{"compound": "Rb8Mg7In2F26", "space_group": "P-1", "method": "ML-r2SCAN+U", "hole density of states mass [m_e]": 13.3}